Surrogate-model predictions

Task: estimate the ML-r2SCAN result for Ru migration by the interstitial mechanism in HfO2 [P21/c] (monoclinic, charge +2).
Answer: long-range migration barrier 3.64 eV